{"formula": "AcH₂I", "sg": "P3̄m1, No. 164", "case": "S(I)", "xc": "an ML model of the study of a defect (r2SCAN+rVV10, against HSE06's band edges)", "remark": "further charges may be stable", "defect formation energy (DFE) with EF at the center of the band gap, under defect-favoring growth conditions [eV]": 2.76}